We used a machine-learned model to estimate what the named method would give for every value below; these are not calculations or measurements. Some random noise has been added.

Next is the Na_i defect attached to a cluster of one P substituted next to a vacancy in Si-I, where ML-estimated HSE06 hybrid DFT puts the capture energy (drop in energy on adding one neutral interstitial to the neutral cluster) at 2.4 eV.
In this work, the interfacial work of separation (both surfaces relaxed, impurity retained by the one that binds it more strongly) for the Cu(111)/MoB₂(101̄4) (rhombohedral MoB₂ structure) interface after the addition of S at a coverage of 1/4 ML (remark: this method has passed no lab check, and failed one on pairs that react) at the ML-estimated r2SCAN+rVV10 level is 1.4 J m-2.
For Te on N's site next to interstitial Sc in beta-Si3N4 (P63/m), ML-estimated HSE06 hybrid DFT gives the binding energy (positive if they attract) (between neutral defects) as -0.01 eV.
The value we adopt for the ML-estimated r2SCAN meta-GGA energy of segregation (dopant at the optimal interface site minus dopant in the semiconductor) of the Ti_i defect where Rh₂Sb meets Si(100) (remark: an idealized interface) is -2.2 eV.
